Predictions of a model fitted to DFT for possibly hypothetical materials:

Calculations on BaMg<sub>3</sub>Te<sub>4</sub> [P6<sub>3</sub>/mmc, no. 194] with ML-r²SCAN and r²SCAN+rVV10 yield a static k value of 17.4.

Calculations on F<sub>6</sub>PtTi [C2/m, no. 12] with ML-r2SCAN meta-GGA yield a static k value of 8.2.

Calculations on AlGaO<sub>6</sub>Zr [C2, no. 5] with ML-r²SCAN+U and HSE06 yield a static k value of 16.4.

With ML-r²SCAN and r²SCAN+rVV10, we obtain for RaS<sub>3</sub>Sb [P2<sub>1</sub>/c, no. 14] a static k value of 15.8.

With ML-r2SCAN meta-GGA, we obtain for K<sub>4</sub>NaO<sub>15</sub>Ta<sub>5</sub> [Pmm2, no. 25] a static k value of 78.

Calculations on F<sub>2</sub>Mg [Fm-3m, no. 225] with ML-r2SCAN meta-GGA yield a static k value of 6.9.

Calculations on B<sub>9</sub>La<sub>6</sub>O<sub>31</sub>PaTh<sub>3</sub> [P1, no. 1] with ML-r²SCANh yield a static k value of 15.9.

With ML-r2SCAN meta-GGA, we obtain for Pb(OH)2·H2O [P31c] a static k value of 13.7.

Calculations on Cs2NaFe(CN)6 [P21/c] with ML-r2SCAN meta-GGA yield a static k value of 5.41.

Calculations on CdMnO<sub>6</sub>Sn<sub>2</sub> [R3, no. 146] with ML-r²SCAN, with HSE06's ε∞ yield a static k value of 11.9.

With ML-r2SCAN meta-GGA, we obtain for Na<sub>3</sub>P<sub>21</sub>Se<sub>11</sub>Sr<sub>3</sub> [C222, no. 21] a static k value of 10.6.

Calculations on Sr2GaO2(BO3) [Pbam] with ML-r2SCAN meta-GGA yield a static k value of 11.3.

Calculations on AuO<sub>6</sub>SbZn<sub>2</sub> [P2/m, no. 10] with ML-r²SCAN, with HSE06's ε∞ yield a static k value of 11.2.

Calculations on Co(HSeO<sub>3</sub>)<sub>2</sub>·2H<sub>2</sub>O [P2<sub>1</sub>/c, no. 14] with ML-r²SCAN+U+rVV10 and HSE06 yield a static k value of 5.78.

Calculations on C<sub>10</sub>H<sub>24</sub>HgCl<sub>2</sub>N<sub>4</sub>Te<sub>2</sub> [P-1, no. 2] with ML-r²SCAN and r²SCAN+rVV10 yield a static k value of 5.22.

Calculations on Sr6Fe2TeWO14 [I4mm] with ML-r²SCAN+rVV10 yield a static k value of 33.7.